Estimates, from a fitted model

# ML-estimated energy gap [eV]; ML-estimated melting temperature T_m [K]; ML-estimated Young's modulus [GPa]
Li₀.₅Zn₀.₂Ge₁.₈Ga₀.₅N₃: 3.46, 1655, 220
Cs2Te0.94S0.06Br4I2: 1.77, 834, 17
Al₂Fe₀.₈Ni₀.₂O₄: 3.11, 1999, 230
Ga₀.₀₃Al₁.₉₇O₃: 8.60, 2152, 410
SnAl2O5: 5.45, 2096, 250
Hf1 In2 K2 S6: 2.58, 1225, 41
Sc₀.₈₇In₀.₁₃N: 1.64, 2528, 360
O2 P1 Sr1 Ta1: 1.27, 2057, 190
Pb₀.₉₅Sr₀.₀₅Se (Fm3̄m): 0.30, 1346, 67
Er4 Ge3 S12: 2.60, 1441, 68
HgI1.9Br0.1: 2.53, 569, 16
B1 Cl2 Cu2 K1 O3: 2.96, 967, 40
WO₁.₁₄Se₀.₈₆ (P6₃/mmc): 1.56, 1736, 130
Al1 S8 Se2 V1: 1.42, 705, 24
Ag2 Ba2 Mn1 O2 Se2: 1.28, 1465, 80
Al0.27AsGa0.73 (P63mc): 1.77, 1453, 110